Surrogate-model predictions

crystal & functional & remark & work of separation [J m-2] \\
\hline
Mo$_3$Ga(110) [Pm-3n]/BaTiO$_3$(110) [P4mm] interface & estimated r2SCAN+rVV10 & this method failed a lab check: work of separation & 2.11 \\
Zr$_3$Te(110) [I-4]/Li$_2$O(111) [Fm-3m] interface & estimated r2SCAN+rVV10 & this method failed a lab check: work of separation & 1.44 \\
AuZn(111) [Pm-3m]/YGe(010) [Cmcm] interface & estimated r2SCAN+rVV10 & - & 2.38 \\
TiAl(101) deposited on In$_2$O$_3$(11−20) (corundum type) & estimated r2SCAN+rVV10 & this method failed a lab check: a work of adhesion's change between two substrates & 3.26 \\
Bi$_2$In$_4$S$_9$(001) [P2$_1$/m]/Cu$_2$S(100) [P4$_3$2$_1$2] interface & estimated r2SCAN+rVV10 & - & 0.69 \\
Mo$_5$Si$_3$(100) [I4/mcm]/AlF$_3$(01-12) [R-3c] interface & estimated r2SCAN+rVV10 & this method failed a lab check: work of separation & 0.59 \\
Re(0001) [P6$_3$/mmc]/TaN(10-10) [P-6m2] interface & estimated r2SCAN+rVV10 & - & 3.27 \\
TaSe$_3$(10-2) [P2$_1$/m]/Zr$_3$AlN(021) [Cmcm] interface & estimated r2SCAN+rVV10 & - & 2.53 \\
Fddd TiSi2(001) on P4/mmm BaNb4O6(100) & estimated r2SCAN+rVV10 & - & 3.18 \\
BaMg$_2$As$_2$(0001) [P-3m1]/TiO$_2$(112) [I4$_1$/amd] interface & estimated r2SCAN+rVV10 & - & 0.78 \\
TiRe(110) [Pm-3m]/Ti$_3$O(0001) [P-31c] interface & estimated r2SCAN+rVV10 & - & 5.06 \\
Cu(111) deposited on Ca-terminated orthorhombic perovskite-structured CaSnO$_3$(010) & estimated r2SCAN+rVV10 & this method failed a lab check: a work of adhesion's change between two substrates & 0.98 \\
YPt$_3$(110) [Pm-3m]/Ba$_3$Nb$_2$O$_8$(01-12) [R-3m] interface & estimated r2SCAN+rVV10 & this method failed a lab check: work of separation & 1.48 \\
PbCl$_2$(100) [Pnma]/KO(010) [Cmce] interface & estimated r2SCAN+rVV10 & - & 0.27 \\
Fm-3m Rb2SnCl6(100) on R-3m RbSmSe2(0001) & estimated r2SCAN+rVV10 & - & 0.45 \\
Fm-3m Ag(111) on Pm-3m Sc3InN(110) & estimated r2SCAN+rVV10 & - & 1.89 \\
CoSi$_2$(110) [Fm-3m]/GaO$_2$H(100) [Pnma] interface & estimated r2SCAN+rVV10 & this method failed a lab check: work of separation & 0.7 \\
Cd(0001) deposited on rock salt-structured ScN(001) & estimated r2SCAN+rVV10 & this method failed its lab check & 0.74 \\
P63/mmc Re(0001) on Cmcm ScGe(010) & estimated r2SCAN+rVV10 & - & 3.07 \\
WN(10-10) [P-6m2]/MgMoN$_2$(0001) [P6$_3$/mmc] interface & estimated r2SCAN+rVV10 & this method failed a lab check: work of separation & 2.29 \\
Pt$_3$Te$_4$(0001) [R-3m]/BaS$_3$(100) [P-42$_1$m] interface & estimated r2SCAN+rVV10 & this method failed a lab check: work of separation & 0.41 \\
TbN(100) [Fm-3m]/PbSe(100) [Fm-3m] interface & estimated r2SCAN+rVV10 & - & 0.66 \\
YMg(110) [Pm-3m]/Sb$_2$S$_3$(101) [Pnma] interface & estimated r2SCAN+rVV10 & this method failed a lab check: work of separation & 2.54 \\
Re(0001) deposited on Ti-terminated 211 MAX-structured Ti$_2$SnC(0001) & estimated r2SCAN+rVV10 & this method has passed no lab check, and failed one on pairs that react & 5.24 \\
Na(110) on Na2O(110) (antifluorite structure) & estimated r2SCAN+rVV10 & this method failed a lab check: a work of adhesion's change between two substrates & 0.57 \\
Ag(110) [Fm-3m]/AgCl(100) [Fm-3m] interface & estimated r2SCAN+rVV10 & this method failed a lab check: work of separation & 1.15 \\
Ho(10-10) [P6$_3$/mmc]/SrGa$_4$(103) [I4/mmm] interface & estimated r2SCAN+rVV10 & - & 2.38 \\
Pb(110) [Fm-3m]/MgPd(100) [Pm-3m] interface & estimated r2SCAN+rVV10 & - & 2.27 \\
I4/mcm Ni2B(110) on I4/mcm Co2B(110) & estimated r2SCAN+rVV10 & - & 6.6 \\
TiH$_2$(112) [I4/mmm]/TiW(110) [Fd-3m] [bcc (110)] interface & estimated r2SCAN+rVV10 & - & 3.09 \\
Pm-3m LuMg(110) on Pnma CoB(001) & estimated r2SCAN+rVV10 & - & 4.09 \\
TiRe(111) [Pm-3m]/GeTe(111) [Fm-3m] interface & estimated r2SCAN+rVV10 & this method failed a lab check: work of separation & 3.28 \\